{"compound": "TiV5Ru6", "space_group": "Immm", "method": "ML-r2SCAN", "average interband contribution to Im(ε) in the 800–2500 nm range": 40.2}
{"compound": "Pb3Ac5Sb", "space_group": "P6_3/mcm, hexagonal", "method": "ML-r2SCAN", "average interband contribution to Im(ε) in the 800–2500 nm range": 20.8}
{"compound": "GaNiHf", "space_group": "P-62m, hexagonal", "method": "ML-r2SCAN", "average interband contribution to Im(ε) in the 800–2500 nm range": 21.4}
{"compound": "La8Sc4InRu4", "space_group": "P-3m1", "method": "ML-r2SCAN", "average interband contribution to Im(ε) in the 800–2500 nm range": 41.3}
{"compound": "CuCoAu", "space_group": "I4mm", "method": "ML-r2SCAN", "average interband contribution to Im(ε) in the 800–2500 nm range": 40.8}
{"compound": "Rh3LaSi7", "space_group": "R-3c, rhombohedral", "method": "ML-r2SCAN", "average interband contribution to Im(ε) in the 800–2500 nm range": 16.6}
{"compound": "Rh2Ag5La", "space_group": "Immm, orthorhombic", "method": "ML-r2SCAN", "average interband contribution to Im(ε) in the 800–2500 nm range": 38.6}
{"compound": "AuMn2YO", "space_group": "P4/mmm, tetragonal", "method": "ML-r2SCAN", "average interband contribution to Im(ε) in the 800–2500 nm range": 23.3}
{"compound": "BiCr15Ti3Sb6", "space_group": "P-4m2, tetragonal", "method": "ML-r2SCAN", "average interband contribution to Im(ε) in the 800–2500 nm range": 29.7}
{"compound": "La3Rh2In4", "space_group": "C2/m", "method": "ML-r2SCAN", "average interband contribution to Im(ε) in the 800–2500 nm range": 34.9}
{"compound": "SnNbNi2", "space_group": "P4/mmm, tetragonal", "method": "ML-r2SCAN", "average interband contribution to Im(ε) in the 800–2500 nm range": 29.7}
{"compound": "Pt2Ir3V3", "space_group": "Immm, orthorhombic", "method": "ML-r2SCAN", "average interband contribution to Im(ε) in the 800–2500 nm range": 56.1}
{"compound": "Zn5Ag2Ru", "space_group": "P-6m2, hexagonal", "method": "ML-r2SCAN", "average interband contribution to Im(ε) in the 800–2500 nm range": 39.4}
{"compound": "YAl2ZnSi5Ni3", "space_group": "R-3m, rhombohedral", "method": "ML-r2SCAN", "average interband contribution to Im(ε) in the 800–2500 nm range": 23.5}
{"compound": "In8NiCa2", "space_group": "P4/mmm, tetragonal", "method": "ML-r2SCAN", "average interband contribution to Im(ε) in the 800–2500 nm range": 59.1}
{"compound": "Bi5VTi10", "space_group": "I422, tetragonal", "method": "ML-r2SCAN", "average interband contribution to Im(ε) in the 800–2500 nm range": 37.8}